Learned estimates of DFT results for real and hypothetical materials (not simulated directly)

With ML-DFT-r2SCAN, we obtain for the (111) facet of HfZr3Ag2 in P4mm, No. 99 a surface energy σ of 1.78 J/m².
Calculations on the (102) facet of Si17O6P14 in P2_1, No. 4 with ML-DFT-r2SCAN yield a surface energy σ of 0.99 J/m².
With an ML model of a dielectric-dependent hybrid+SOC, we obtain for Ba0.5Sr0.5TiO3/NaTa0.5Nb0.5O3 on BaSnO3(001) (remark: this method failed a lab check) a VBM of Ba0.5Sr0.5TiO3 relative to NaTa0.5Nb0.5O3 of 0.21 eV.
With ML-DFT-r2SCAN, we obtain for C12H10Cl2N2O4Pd in P-1, No. 2 a me* of 6.1 mₑ.
With ML-DFT-r2SCAN, we obtain for the Si_Hf–Hf_Si double antisite in hafnium monosilicide (HfSi) in Pnma, No. 62 (charge: 0) an E_f (close antisite pair) of 6.07 eV.
With ML-DFT-HSE06, we obtain for amorphous Si61Mg39 oxynitride with 17% N (remark: a learned potential made the glass) a predicted electronic band gap taking tail states into account of 4.53 eV.
With ML-r2SCAN+rVV10 with HSE06 band edges, we obtain for a Ge_Sb center in antimony(III) sulfide (Sb2S3) in C2/m, No. 12 (in the growth that favours it most) (remark: further charges may be stable) a formation energy with the Fermi level at midgap of 0.58 eV.
With ML-r2SCAN+rVV10, we obtain for Pa-3 SrN2O6(111)/P6_3cm YInO3(11-20) (remark: this method failed a lab check) a work of interfacial separation of 0.56 J/m².
Calculations on the Ti3Rh5–Si(111) interface, with La segregated at the interface with ML-r2SCAN with HSE06 band edges (remark: this method failed a lab check) yield a Schottky barrier Φn of 0.49 eV.
With ML-r2SCAN with HSE06 band edges, we obtain for a N_S center in tin(IV) sulfide (SnS2) in I-42d, No. 122 (remark: further charges may be stable) an E(0/1-) - E_VBM of 1.40 eV.
With ML-DFT-r2SCAN, we obtain for largely disordered ReTl/a-ZrO2 (remark: a learned potential made the glass) a work of adhesion Wad for rigid separation of 0.61 J/m².
Calculations on AgPtGaO4 in Imma, No. 74 with ML-r2SCANh yield a predicted Eg of 1.95 eV.
With ML-r2SCAN with HSE06 band edges, we obtain for Pr on In's site in In2O3 in Ia-3 (in the growth that favours it most) (remark: further charges may be stable) a formation energy with the Fermi level at midgap of 0.77 eV.
With ML-r2SCAN with HSE06's shift, we obtain for amorphous GeSbTeSe (atomic ratio Ge:Sb:Te:Se = 7:12:6:75) (remark: a learned potential made the glass; this method failed a lab check) a predicted Tauc gap energy ET of 1.27 eV.
With ML-DFT-r2SCAN, we obtain for CoBe4Ga in F-43m, No. 216 (remark: without LO-TO splitting) a highest optical phonon frequency at Γ of 774 cm⁻¹.
Calculations on the (101) facet of Ba15Y8C4O16 in Cm, No. 8 with ML-DFT-r2SCAN yield a surface energy σ of 0.46 J/m².